Estimates from a network trained on simulations for possibly hypothetical materials:

* Cs6Zr3MoW2O18 [Pmmn]: ML-r2SCAN bulk modulus K 66 GPa
* CrSbS4 [Pn-3]: ML-r2SCAN+rVV10 bulk modulus K 59 GPa